# Approximate values from a learned model for materials that may not exist

hexagonal Tb<sub>2</sub>NiP<sub>2</sub>(10-14) slab (space group P6<sub>3</sub>/mmc); ML-r2SCAN; surface energy 1.34 J m-2
β-Ga2O3/β-Al0.5In0.5GaO3 on β-Al1.25Ga0.75O3(010); an ML model of a dielectric-dependent hybrid + SOC (remark: this method failed a lab check); conduction band offset of β-Al<sub>0.5</sub>In<sub>0.5</sub>GaO<sub>3</sub> with respect to β-Ga<sub>2</sub>O<sub>3</sub> -0.20 eV